formula & space group & theory & clamped-ion polarisability [Å³ per formula unit] \\
\hline
LiGeSeS & P21/c & ML-r2SCAN and r2SCAN+rVV10 & 13 \\